# Output of a DFT surrogate (not calculations)

When a tetragonal Sn$_2$Ru$_2$Y(112) slab in I4/mmm is calculated with ML-DFT (r2SCAN), the isotropic surface stress f (tensile positive) is 1.1 N/m.
We ran ML-DFT (r2SCAN) on an orthorhombic Sn$_3$Pd$_5$(201) slab in Cmmm and found that its isotropic surface stress f (tensile positive) is 2.5 N/m.
We ran ML-DFT (r2SCAN) on a trigonal FeMg$_3$(01-12) slab in P-3c1 and found that its isotropic surface stress f (tensile positive) is 0.7 N/m.
When the (111) surface of ZnCo2O4 in Fd-3m is calculated with ML-DFT (r2SCAN), the isotropic surface stress f (tensile positive) is -1.5 N/m.
When the (112) surface of Na5(TaO4)Te in P4/nmm is calculated with ML-DFT (r2SCAN), the isotropic surface stress f (tensile positive) is 0.1 N/m.
We ran ML-DFT (r2SCAN) on a rhombohedral Ni$_9$Sc$_2$Sr(01-15) slab in R-3m and found that its isotropic surface stress f (tensile positive) is 1.8 N/m.
When the (110) surface of SiPd3S8 in Immm is calculated with ML-DFT (r2SCAN), the isotropic surface stress f (tensile positive) is 0.3 N/m.
When a tetragonal PuNdAsO(101) slab in P4/nmm is calculated with ML-DFT (r2SCAN), the isotropic surface stress f (tensile positive) is 0.4 N/m.
When a triclinic Cu$_2$Ta$_5$KO$_{15}$(001) slab in P-1 is calculated with ML-DFT (r2SCAN), the isotropic surface stress f (tensile positive) is 0.5 N/m.
We ran ML-DFT (r2SCAN) on a tetragonal Al$_4$CuTl(001) slab in P4/mmm and found that its isotropic surface stress f (tensile positive) is 0.8 N/m.
When an orthorhombic HfTeO$_4$(010) slab in Pca2$_1$ is calculated with ML-DFT (r2SCAN), the isotropic surface stress f (tensile positive) is 0.5 N/m.
When an orthorhombic IrNd$_3$(010) slab in Pnma is calculated with ML-DFT (r2SCAN), the isotropic surface stress f (tensile positive) is 0.6 N/m.
When a monoclinic ZnNiSb$_4$(201) slab in P2/m is calculated with ML-DFT (r2SCAN), the isotropic surface stress f (tensile positive) is 0.6 N/m.
When the (10-11) surface of Sc4In3Zn in R-3m is calculated with ML-DFT (r2SCAN), the isotropic surface stress f (tensile positive) is 1.1 N/m.
We ran ML-r²SCAN+U on the (011) surface of La3VO6 in Cmc21 and found that its isotropic surface stress f (tensile positive) is 0.4 N/m.
When the (112) surface of FeCu3 in I4/mmm is calculated with ML-DFT (r2SCAN), the isotropic surface stress f (tensile positive) is 2.0 N/m.